Learned estimates of DFT results for known or invented materials (not calculations).

Within ML-r²SCAN, tetragonal Hf₂IrIn (P4/mmm, tetragonal) is found to have an imaginary dielectric function ε_2 (interband only) at 1.5 eV of 23.7.